* (103)-oriented tetragonal C2O6Pb surface [I-42d], from the bulk band edges: ML-r2SCAN meta-GGA ionization energy 8.3 eV
* Ba3Y4O9 [R32], (0001) surface, from the bulk band edges: ML-r2SCAN meta-GGA ionization energy 2.1 eV
* (001)-oriented monoclinic AuCuGeSe3 surface [P2], from the bulk band edges: ML-r2SCAN meta-GGA ionization energy 5.2 eV
* (10-1)-oriented monoclinic GeS2 surface [C2], from the bulk band edges: ML-r2SCAN meta-GGA ionization energy 6.7 eV
* SnMo2O8 [C2], (010) surface, from the bulk band edges: ML-r2SCAN meta-GGA ionization energy 9.2 eV
* (01-12)-oriented rhombohedral BF6NaRb2 surface [R-3m], from the bulk band edges: ML-HSE06 hybrid DFT ionization energy 8.3 eV
* Sr2TbMoO6 [P-1], (1-11) surface, from the bulk band edges: ML-HSE06 hybrid DFT (remark: 4f levels left out) ionization energy 4.6 eV
* BaVS3 [Cc], (021) surface, from the bulk band edges: ML-r2SCAN meta-GGA ionization energy 4.8 eV
* (10-10)-oriented hexagonal AlGdOSi surface [P6_3mc], from the bulk band edges: ML-r2SCAN meta-GGA ionization energy 3.9 eV
* (01-12)-oriented trigonal CaCr6O36Te13 surface [P3], from the bulk band edges: ML-r2SCAN meta-GGA ionization energy 5.7 eV
* (11-20)-oriented rhombohedral CaMgO2 surface [R-3m], from the bulk band edges: ML-HSE06 hybrid DFT ionization energy 5.2 eV
* (11-22)-oriented hexagonal CFO3Y surface [P-62m], from the bulk band edges: ML-r2SCAN meta-GGA ionization energy 7.3 eV
* (100)-oriented orthorhombic InLa3S6 surface [Cmc2_1], from the bulk band edges: ML-r2SCAN+rVV10 ionization energy 5.3 eV
* (201)-oriented monoclinic O5Sc4Se surface [C2/m], from the bulk band edges: ML-r2SCAN meta-GGA ionization energy 5.6 eV
* (301)-oriented cubic F3N3Y4 surface [I2_13], from the bulk band edges: ML-HSE06 hybrid DFT ionization energy 4.3 eV
* (111)-oriented cubic Na3Sb2Sm surface [Ia-3], from the bulk band edges: ML-HSE06 hybrid DFT (remark: 4f levels left out) ionization energy 3.5 eV
* C4H6ClCuF10 [P2/c], (010) surface, from the bulk band edges: ML-HSE06 hybrid DFT ionization energy 8.4 eV
* (102)-oriented orthorhombic VF2·H2O surface [Pnma], from the bulk band edges: ML-HSE06 hybrid DFT ionization energy 5.0 eV
* (100)-oriented orthorhombic Au2BO5U surface [Cmcm], from the bulk band edges: ML-HSE06 hybrid DFT ionization energy 6.4 eV
* CuNbO4 [I41md], (100) surface, from the bulk band edges: ML-HSE06 hybrid DFT ionization energy 8.1 eV
* (101)-oriented tetragonal Ag2MgS4Si surface [I-42m], from the bulk band edges: ML-HSE06 hybrid DFT ionization energy 6.3 eV
* (010)-oriented monoclinic O7Sc2Si2 surface [P2_1/c], from the bulk band edges: ML-r2SCAN meta-GGA ionization energy 7.8 eV
* (11-3)-oriented monoclinic MoNaO7P2 surface [P2_1/c], from the bulk band edges: ML-r2SCAN+U ionization energy 6.2 eV
* (101)-oriented monoclinic Mg10Mn3Se18Zn5 surface [Cm], from the bulk band edges: ML-r2SCAN+rVV10 ionization energy 6.0 eV
* (10-10)-oriented trigonal BBa3O3P surface [P-3m1], from the bulk band edges: ML-HSE06 hybrid DFT ionization energy 2.4 eV
* (201)-oriented monoclinic BO6ScSiSr surface [P2_1/c], from the bulk band edges: ML-r2SCAN meta-GGA ionization energy 7.0 eV
* (001)-oriented orthorhombic CuO6Ta2 surface [Pbcn], from the bulk band edges: ML-HSE06 hybrid DFT ionization energy 8.5 eV
* (10-11)-oriented rhombohedral B6O12Ra2Zn surface [R-3], from the bulk band edges: ML-r2SCAN meta-GGA ionization energy 6.9 eV
* (100)-oriented tetragonal S4TeZn5 surface [I-4m2], from the bulk band edges: ML-r2SCAN+rVV10 ionization energy 5.6 eV
* (110)-oriented orthorhombic B4La5N9 surface [Pbcm], from the bulk band edges: ML-HSE06 hybrid DFT ionization energy 3.9 eV
* (10-1)-oriented monoclinic Hg4O4Si surface [C2/c], from the bulk band edges: ML-HSE06 hybrid DFT ionization energy 6.5 eV
* (110)-oriented monoclinic MnMoO4 surface [C2/m], from the bulk band edges: ML-HSE06 hybrid DFT ionization energy 6.4 eV